Estimates for ideal, clean interfaces

Crystal; Theory; Remark; Result
orthorhombic SrRuO3 (010)/tetragonal WSi2 (110) interface; ML-estimated r2SCAN+rVV10; -; separation work 2.71 J m⁻²
orthorhombic ScGe (001)/tetragonal Ba4Sb2O (001) interface; ML-estimated r2SCAN+rVV10; this method failed a lab check: work of separation; separation work 1.04 J m⁻²
cubic LuMg (100)/monoclinic Ta2Te3 (20-1) interface; ML-estimated r2SCAN+rVV10; -; separation work 1.69 J m⁻²
cubic Ge (111)/orthorhombic GdAlO3 (001) interface; ML-estimated r2SCAN+rVV10; -; separation work 0.83 J m⁻²
tetragonal Sn (110)/monoclinic As2Te3 (201) interface; ML-estimated r2SCAN+rVV10; this method failed a lab check: work of separation; separation work 0.54 J m⁻²
Fd-3m NdPt2(100) on Fd-3m HfW2(100); ML-estimated r2SCAN+rVV10; -; separation work 5.18 J m⁻²
fcc Pt (100)/NaTl-type LiGa (111) interface; ML-estimated r2SCAN+rVV10; -; separation work 3.68 J m⁻²
Pm-3m CoAl(110) on F-43m SiGe(110); ML-estimated r2SCAN+rVV10; this method failed a lab check: work of separation; separation work 3.04 J m⁻²
cubic RuAl (110)/orthorhombic SrCaSn (001) interface; ML-estimated r2SCAN+rVV10; this method failed a lab check: work of separation; separation work 1.96 J m⁻²
Pd(001) on Ta2C(01−11) (anti-CdI2 structure); ML-estimated r2SCAN+rVV10; this method has passed no lab check, and failed one on pairs that react; ideal work of separation (W_sep) 4.32 J m⁻²
Pm-3m TmTl(110) on F-43m HfPdSn(110); ML-estimated r2SCAN+rVV10; this method failed a lab check: work of separation; separation work 2.55 J m⁻²
rhombohedral NiS (10-11)/fcc Al (111) interface; ML-estimated r2SCAN+rVV10; -; separation work 1.95 J m⁻²
tetragonal Fe2B (211)/cubic Rb2O (111) interface; ML-estimated r2SCAN+rVV10; this method failed a lab check: work of separation; separation work 0.44 J m⁻²
Heusler Co2MnSn (100)/tetragonal Sn (101) interface; ML-estimated r2SCAN+rVV10; -; separation work 3 J m⁻²
trigonal BaMg2As2 (0001)/cubic BeS (111)B interface; ML-estimated r2SCAN+rVV10; -; separation work 0.87 J m⁻²
orthorhombic Y3Ge5 (010)/rhombohedral Ga2O3 (01-12) interface; ML-estimated r2SCAN+rVV10; this method failed a lab check: work of separation; separation work 1.68 J m⁻²